a-Ge17S50Se33 by ML-r²SCAN with HSE06's shift (remark: a learned potential made the glass; this method failed a lab check) -> estimated Tauc gap 2.05 eV
Ge15MnO56Si8 (space group R3) by ML-r2SCAN meta-GGA -> bulk modulus 75 GPa
La-Cu-Ir-Au compound La2Cu5Ir3Au (space group P2/m) by ML-r2SCAN meta-GGA -> plasma frequency 3.29 eV
amorphous SiO2/HfO2 stack with an oxide layer whose cations are 50% lithium and 50% tungsten by ML-r2SCAN meta-GGA (remark: a learned potential made the glass; this method failed a lab check; the HfO2 is largely crystalline) -> threshold shift -0.651 V
rhodium platinum beryllium silicide Rh2Pt6BeSi3 (space group Cmmm), (100) slab by ML-r2SCAN meta-GGA -> surface energy 1.97 J/m²
pentavanadium trisilicide/InGaAs2(110) Schottky junction by ML-r2SCAN meta-GGA -> interface energy 1.49 J/m²
GeO4Ru (space group P21212), O antisite on the Ru site by ML-HSE06 hybrid DFT (remark: further charges may be stable) -> transition level above valence band (+1/0) 0.59 eV
Mg3Nb6O11(01-12)/zinc silicon nitride (100) junction by ML-r²SCAN+rVV10 with HSE06 band edges -> valence offset (film less substrate) 2.28 eV
Ba3Br4Cl2 (space group P1) by ML-r²SCAN and r²SCAN+rVV10 -> static dielectric constant 8.5
AsTeZr(015) slab (space group Immm) by ML-r²SCAN+rVV10 -> work function 5.00 eV
hafnium dihydride/H-terminated diamond(111) Schottky junction by ML-r²SCAN with HSE06 band edges (remark: this method failed a lab check) -> electron barrier 4.68 eV
Ru-Rh compound Ru5Rh7 (space group R3m) by ML-r2SCAN meta-GGA -> plasma frequency 6.93 eV
Ge3Te5 (space group I4/mcm) by ML-r2SCAN meta-GGA -> mean linear thermal expansion at 300 K 17.5 ppm/K
Ac4MgTi2NiO12 (space group Pnma) by ML-r²SCAN+rVV10 -> bulk modulus 169 GPa
Pbcn W2C(101) on P-421m BaTe3(100) by ML-r²SCAN+rVV10 with HSE06 band edges (remark: this method failed a lab check) -> electron barrier 0.94 eV
P-6m2 WN(10-12) on Pnma SrCO3(101) by ML-r²SCAN+rVV10 with HSE06 band edges (remark: this method failed a lab check) -> electron barrier 2.00 eV
praseodymium rhodium germanide PrRhGe (space group Pnma), germanium–rhodium anti-site defect pair, charge: 0 by ML-r2SCAN meta-GGA -> energy to exchange two nearby atoms 1.50 eV
Ra2(C2O4)Cl2·2H2O (space group C2/m), substitutional F impurity at the O site by ML-HSE06 hybrid DFT (remark: further charges may be stable) -> transition level above valence band (+1/0) 3.11 eV
Lu2Sn(CN2)5 (space group Pmmm) by ML-r2SCAN meta-GGA -> estimated band gap 2.42 eV
As4BGa3O16 (space group Imm2), substitutional Pb impurity at the Ga site by an ML model of the study of a defect (r²SCAN+rVV10, against HSE06's band edges, with one trapped carrier's self-interaction removed) (remark: further charges may be stable) -> defect's formation energy in mid-gap, under the growth that favours it 2.07 eV
Ca-In-Bi compound CaInBi4 (space group Cmcm), (110) slab by ML-r2SCAN meta-GGA -> work function 3.95 eV
calcium bismuth oxide CaBi2O6 (space group P-31m), interstitial Ca (Ca_{i}) diffusion, ion charge: 2, path: the easiest by ML-HSE06 on a learned potential's paths -> migration barrier 1.23 eV
Ni5Ga3/c-BN(110) Schottky junction by ML-r²SCAN with HSE06 band edges (remark: this method failed a lab check) -> electron barrier 2.82 eV
a-Ge10In18Sb29Te43 by ML-r²SCAN+rVV10 (remark: a learned potential made the glass) -> formation energy -0.06 eV/atom
tungsten(110) on top of wolframite-structured magnesium tungstate (−111) by ML-r²SCAN+rVV10 with HSE06 band edges -> electron barrier 0.84 eV
interface of lead zirconate with Ca0.5Ba0.5HfO3, (001) orientation, at the in-plane lattice constant of BaZrO3 by an ML model of a dielectric-dependent hybrid+SOC (remark: this method failed a lab check) -> hole barrier from the first layer into the second 1.11 eV
strontium gold germanide Sr2Au7Ge (space group P-4m2) by ML-r2SCAN meta-GGA -> plasma frequency 4.21 eV
Y-Pd-Cr compound YPd5Cr2 (space group I4/mmm) by ML-r2SCAN meta-GGA -> formation energy -0.46 eV per atom
Hf-W-Al compound Hf3WAl8 (space group R3m) by ML-r2SCAN meta-GGA -> formation energy -0.37 eV per atom
Ag8S16Si3SnZn4 (space group I-4) by ML-r2SCAN meta-GGA -> electronic permittivity by r2SCAN 6.13
Co host with Sb solute at T = 800 K by ML-r2SCAN meta-GGA -> free energy of segregation to grain boundaries -0.66 eV
sodium chloride (100)/SrZn2As2(0001) junction by ML-r²SCAN+rVV10 with HSE06 band edges -> valence offset (film less substrate) -3.86 eV